# Surrogate-model predictions for real and hypothetical materials

When Ca3MoO6 [P-1] is calculated with ML-DFT-r2SCAN, the conduction-band polaron binding energy is 301 meV.